ML estimates (not calculations)

When Zr3Sr deposited on amorphous SiO2 is calculated with ML-DFT (r2SCAN) (remark: a learned potential made the glass), the W_sep (unrelaxed) is 2.55 J m-2.